1. Re(0001)/1L-PdS2 junction: ML-r2SCAN+rVV10 with HSE06 band edges (remark: this method failed a lab check) n-SBH 0.92 eV